These calculated values have been blurred a little, so none is exact.

Going by approximate PBE0, the binding energy (positive if they attract) (Be_Al(0) + Ga_Al(0) → Be_Al–Ga_Al(0)) for Be on Al's site next to Ga on Al's site in wurtzite AlN (P63mc) should be about 0.12 eV.
Note on the tungsten Σ5(100) twist boundary with interstitial nitrogen at site 2: segregation energy per defect with approximate r2SCAN (Ansatz, on a learned potential's structure, coarse mesh, spin orbit: True) is -3.6 eV.
Approximate r2SCAN predicts the metastable transition level above valence band (+3/+2) for a vacancy–P defect pair (V_O–P_Si) in tetragonal HfSiO4 (I41/amd) to be about 2.38 eV.
For Sb migration by the interstitial mechanism in La2O3 (P-3m1, hexagonal, charge +5), the approximate r2SCAN migration barrier (within the (0 0 1) plane) is about 2.40 eV.
Applied to a S–N defect pair (S_O–N_O) in beta-Ga2O3, approximate HSE06 gives the binding energy (positive if they attract) (between neutral defects) as about -0.05 eV.
Modelling F migration by the interstitial mechanism in SiGe (F-43m, ordered zinc-blende, charge -1) with approximate r2SCAN, one finds that the migration barrier (in all three dimensions) is about 0.68 eV.
